ML-DFT (r2SCAN) gives Y₂Au₂Zn₃ in C2/m a plasma energy of 4.34 eV. ML-DFT (r2SCAN) predicts that La₂TiPt₄Sn₃ in Pmmm has a plasma energy of 2.62 eV. ML-r²SCAN, from the Fermi surface predicts that La₃In₃Ga₂ in Cmcm has a ⟨ω_p⟩ of 2.04 eV. ML-DFT (r2SCAN) gives VCo₇ in P6̄m2 a plasma energy of 4.10 eV. ML-DFT (r2SCAN) gives La₅In₄H in P4/mmm a plasma energy of 2.84 eV. ML-DFT (r2SCAN) predicts that Nb₂TiB₄ in Immm has a plasma energy of 4.12 eV. ML-DFT (r2SCAN) gives La4Mg5Si6 in Cmc21 a plasma energy of 0.78 eV. ML-DFT (r2SCAN) predicts that Ga₄Ag₃Sn₂Ru₃Au in P3m1 has a plasma energy of 4.46 eV. ML-DFT (r2SCAN) predicts that Fe₃AlIn₂ in P4/mmm has a plasma energy of 3.10 eV. ML-DFT (r2SCAN) gives Sc3Au4Ni4 in Pmm2 a plasma energy of 3.59 eV. ML-DFT (r2SCAN) predicts that Hf₂Ir₅Bi in Pbam has a plasma energy of 1.63 eV. ML-r²SCAN, from the Fermi surface gives YMg₁₄Fe in Amm2 a ⟨ω_p⟩ of 3.70 eV. ML-r²SCAN, from the Fermi surface predicts that Ti₃SiLi in Cmcm has a ⟨ω_p⟩ of 2.55 eV. ML-r²SCAN+rVV10 predicts that Ba5Ti3Bi10 in P31m has a plasma energy of 2.00 eV. ML-DFT (r2SCAN) gives In₆AgAu in C2 a plasma energy of 6.60 eV. ML-DFT (r2SCAN) gives As4RuSn in C2/m a plasma energy of 2.40 eV. ML-DFT (r2SCAN) predicts that LaZr₂Si₄ in Immm has a plasma energy of 3.27 eV. ML-DFT (r2SCAN) gives BaCu₂SbAs in P4/nmm a plasma energy of 4.39 eV. ML-DFT (r2SCAN) gives Sr₁₂Mg₃In₉NiAu₃ in Fmmm a plasma energy of 2.87 eV. ML-DFT (r2SCAN) predicts that Ni₇BSb₇AuSe₂ in Imm2 has a ħω_p (r²SCAN) of 3.11 eV. ML-DFT (r2SCAN) gives CuPdSn₂ in Cmcm a plasma energy of 5.88 eV. ML-DFT (r2SCAN) gives Ti₆Co₃Pd₂₉ in R32 a plasma energy of 2.55 eV. ML-DFT (r2SCAN) gives Sc₄CoPd₂Ag in R3̄m a plasma energy of 3.88 eV. ML-DFT (r2SCAN) predicts that Ba2Ni2Mg in C2/c has a plasma energy of 2.18 eV.